Approximate values from a learned model for real and hypothetical materials (not calculations)

| compound | space group | case | theory | remark | result |
|---|---|---|---|---|---|
| 2L-Ba₃Si₄O₁₀(OH)₂ | - | - | ML-r2SCAN+rVV10 | this method failed a lab check | work of separation 0.322 J m⁻² |
| (101̄0)-oriented Hf₆Al₂C surface | P3̄m1, #164 | - | ML-r²SCAN | - | surface energy γ 1.90 J m⁻² |
| (010)-oriented Ba₃Si₂P₄ surface | P2₁/c, #14 | from the bulk band edges | ML-HSE06 | - | valence band maximum below the vacuum level 3.69 eV |
| a-Al₂Cu₂O₅/4H-SiC interface | - | - | ML-r2SCAN with hybrid band edges | a learned potential made the glass; this method failed a lab check | CBO (Al₂Cu₂O₅ relative to 4H-SiC) 0.06 eV |